Estimated by a model fitted to DFT

formula, method, remark, interface separation energy [J/m2]
Pm-3m TiRe(100) on Pm-3m SrMg(100), surrogate r2SCAN+rVV10, -, 3.18
Ag₂SeO₄(011) with a BP(110) overlayer, surrogate r2SCAN+rVV10, -, 0.97
Ta₂Te₃(201̄) with a Ni₂Si(100) overlayer, surrogate r2SCAN+rVV10, -, 1.57
SnSe(010) [Cmcm] with a TbMg(110) overlayer, surrogate r2SCAN+rVV10, this method failed a lab check: work of separation, 1.56
NdCd(110) with a HoTl(100) overlayer, surrogate r2SCAN+rVV10, -, 2.21
CaHBr(001) with a NdCd(111) overlayer, surrogate r2SCAN+rVV10, this method failed a lab check: work of separation, 0.37
Ga₂Te₅(121) with a Zr₃AlN(021) overlayer, surrogate r2SCAN+rVV10, this method failed a lab check: work of separation, 2.65
ErSb(100) with a Co₂MnSi(110) overlayer, surrogate r2SCAN+rVV10, -, 2.15